Surrogate-model predictions

{"compound": "beta-Ga2O3", "space_group": "C2/m", "system": "Mn on Ga's site next to interstitial C", "method": "ML-predicted hybrid DFT (HSE06)", "pair binding energy ((Mn(Ga)–C(i))⁻¹ formed from Mn(Ga)⁻¹ + C(i)⁰, positive = bound) [eV]": 0.43}
{"compound": "4H-SiC", "space_group": "P63mc", "system": "B on Si's site next to interstitial N", "method": "surrogate hybrid DFT (HSE06)", "pair binding energy ((B(Si)–N(i))⁰ formed from B(Si)⁻¹ + N(i)⁺¹, positive = bound) [eV]": 2.27}
{"compound": "B4 zinc monoxide", "system": "defect pair of interstitial copper and an antimony substitutional on zinc", "method": "surrogate hybrid DFT (HSE06)", "pair binding energy (neutral pair from neutral constituents, positive = bound) [eV]": -0.06}
{"compound": "diamond-cubic Ge", "space_group": "Fd-3m", "system": "Te on Ge's site next to interstitial vanadium (V, which isn't a vacancy)", "method": "ML-hybrid DFT (HSE06)", "pair binding energy ((Te(Ge)–vanadium(i))⁺¹ formed from Te(Ge)⁺² + vanadium(i)⁰ + e⁻, positive = bound) [eV]": 0.64}
{"compound": "romarchite (tin(II) oxide)", "system": "defect pair of a fluorine substitutional on oxygen and a bromine substitutional on oxygen", "method": "surrogate hybrid DFT (HSE06)", "pair binding energy (neutral pair from neutral constituents, positive = bound) [eV]": -0.12}
{"compound": "alpha-quartz SiO2", "space_group": "P3221", "system": "Y on Si's site next to interstitial Cu", "method": "ML-hybrid DFT (HSE06)", "pair binding energy ((Y(Si)–Cu(i))⁺² formed from Y(Si)⁰ + Cu(i)⁺², positive = bound) [eV]": 1.32}
{"compound": "baddeleyite (zirconium(IV) oxide)", "system": "defect pair of interstitial nickel and a gallium substitutional on zirconium", "method": "ML-estimated hybrid DFT (HSE06)", "pair binding energy ((Ga(Zr)–Ni(i))⁻¹ formed from Ga(Zr)⁻¹ + Ni(i)⁰, positive = bound) [eV]": 0.77}
{"compound": "polar orthorhombic hafnium(IV) oxide", "space_group": "Pca21", "system": "defect pair of interstitial copper and a nitrogen substitutional on oxygen", "method": "surrogate hybrid DFT (HSE06)", "pair binding energy (Fermi level at the host's own trapped hole's level, positive = bound) [eV]": -2.48}
{"compound": "BN", "space_group": "F-43m", "system": "Ga on B's site next to Sn on B's site", "method": "ML-hybrid DFT (HSE06)", "pair binding energy ((Ga(B)–Sn(B))⁰ formed from Ga(B)⁰ + Sn(B)⁰, positive = bound) [eV]": 0.21}
{"compound": "cubic cadmium(II) telluride", "system": "defect pair of an yttrium substitutional on cadmium and a sodium substitutional on cadmium", "method": "ML-hybrid DFT (HSE06)", "pair binding energy (Fermi energy at the conduction band edge, positive = bound) [eV]": 0.3}
{"compound": "bixbyite diindium trioxide", "space_group": "Ia-3", "system": "defect pair of interstitial lithium and an aluminum substitutional on indium", "method": "surrogate hybrid DFT (HSE06)", "pair binding energy (Fermi energy at mid-gap, positive = bound) [eV]": 0.2}
{"compound": "hexagonal La2O3", "space_group": "P-3m1", "system": "Al on La's site next to Cd on La's site", "method": "ML-estimated hybrid DFT (HSE06)", "pair binding energy (neutral pair from neutral constituents, positive = bound) [eV]": 0.34}